ML estimates for materials that may not exist:

According to ML-r²SCAN+rVV10, In32.8Lu8.7O50.9N7.6 glass (remark: a learned potential made the glass) has a Young's modulus of 108 GPa. At the ML-r²SCAN+rVV10 with HSE06 band edges level, the beryllium aluminate (100)–titanium (0001) interface shows a Schottky barrier Φn of 4.0 eV. According to ML-r²SCAN, a (10-10) slab of MAX-phase V2GeC has a specific surface energy of 1.8 J m-2. At the ML-r²SCAN level, Ca3Y2Cu2PtO10 (space group C2/m) (at 300 K) shows a lattice thermal conductivity κl in the absence of isotopic disorder of 3 W/(m K). According to an ML model of the study of adsorption in HSE06+D4 (starting from r²SCAN's structures), a (011) slab of In5Co2Pd2Pt (space group C2/c) has an adsorption energy E_ads of CO calculated using HSE06 with the D4 dispersion correction of -1.7 eV. At the ML-r²SCAN+rVV10 with HSE06 band edges level, the lithium carbonate (001)–palladium (001) interface shows a Schottky barrier Φn of 4.3 eV. At the ML-r²SCAN level, SrTbSi4N7 (space group P63mc) shows an electron effective mass of 0.5 mₑ. According to ML-r²SCAN, ordered Cs0.5Li0.5ClF4 (space group C2/m) has a bulk modulus K of 17 GPa. According to ML-r²SCAN, SrYZr2N4 (space group Cmcm) has a plasma energy of 2.9 eV. According to ML-r²SCAN+rVV10 with HSE06 band edges, a hexagonal tungsten mononitride (10-10) contact on hexagonal tungsten diselenide (0001) (remark: this method failed a lab check) has a Schottky barrier Φn of 1.1 eV. At the ML-r²SCAN level, an amorphous SiO2/HfO2 gate stack with 50% Li–50% W oxide dipole layer (remark: a learned potential made the glass; this method failed a lab check; the HfO2 is largely crystalline) shows a ΔVth of -0.65 V. According to ML-HSE, Fr2P3O3N3H (space group Cmcm) has a predicted bandgap energy of 4.7 eV. At the ML-r²SCAN level, the (012) surface of SbScS3 (space group Ibca) shows an E_vac − E_VBM of 5.6 eV. According to ML-r²SCAN with HSE06 band edges, an yttrium monosilicide contact to c-BN (001) (remark: this method failed a lab check) has a Schottky barrier Φn of 3.4 eV. According to ML-r²SCAN+rVV10, Sn3Sb6C2N (space group P-42m) has a heat of formation of 0.1 eV atom⁻¹. According to ML-r²SCAN, a (110) slab of AlAsO4 (space group Pnma) has an E_vac − E_VBM of 8.3 eV. At the ML-r²SCAN level, V2AgB2 (space group R-3m) shows an unscreened plasma frequency ωp from the r²SCAN functional of 3.8 eV. At the ML-DD-RSH-CAM level, an interstitial nickel atom (Ni_i) in Cd2OSe (space group I-42d) (remark: further charges may be stable) shows a charge-state transition level (+/0) referenced to the VBM of 1.4 eV. At the ML-HSE level, HfSn2S7O2 (space group I-4) shows a predicted bandgap energy of 2.0 eV. According to ML-r²SCAN+rVV10, K3Mg2PaSe6 (space group C2/m) has a mh of 2.3 mₑ. According to ML-r²SCAN+rVV10, silicon-antimony-tellurium glass (8 at.% Si, 71 at.% Sb and 21 at.% Te) (remark: a learned potential made the glass) has a Young's modulus of 28 GPa. At the ML-r²SCAN level, the (001) surface of YLuO3 (space group Pnma) (from the bulk band edges) shows an E_vac − E_VBM of 5.5 eV. According to an ML model of a dielectric-dependent hybrid with spin–orbit coupling, a Ca0.5Pb0.5Zr0.5Hf0.5O3/strontium hafnate heterostructure, coherently strained to (001)-oriented BaSnO3 (remark: this method failed a lab check) has a valence band offset of Ca0.5Pb0.5Zr0.5Hf0.5O3 with respect to SrHfO3 of 1.4 eV. At the ML-HSE level, Rb2Mo3S10 (space group C2/c) shows a predicted bandgap energy of 2.1 eV. According to ML-r²SCAN, a neutral Si vacancy in Mg15Si5Se2O3 (space group R3) (Si-rich) has a formation energy of 1.8 eV. According to ML-r²SCAN+rVV10, the indium tantalate (−111)–cadmium (0001) interface (remark: this method failed a lab check) has an interface separation energy of 0.6 J m-2. At the ML-PBEsol+U level, Ca3NiO6 (space group P21/c) (remark: without LO-TO splitting) shows a highest-frequency Γ mode without LO–TO splitting of 678 1/cm. According to ML-r²SCAN+rVV10, KAgH2Cl4 (space group I222) has a mh of 3 mₑ. At the ML-r²SCAN+rVV10 level, K2Zn3Te4 (space group P1) shows a heat of formation of -0.8 eV atom⁻¹. At the ML-r²SCAN+rVV10 with HSE06 band edges level, F on Se's site in SiSe2 (space group Ibam) (remark: further charges may be stable) shows a charge-state transition level (+/0) referenced to the VBM of 1.1 eV. At the ML-r²SCAN with HSE06 band edges level, Sb vacancy in Ca2ScSbO6 (space group P21/c) (in the growth that favours it most) (remark: further charges may be stable) shows a formation energy with the Fermi level at midgap of 5.8 eV. At the ML-HSE level, ZnC4N2H4I2 (space group P21/m) shows a predicted bandgap energy of 2.7 eV.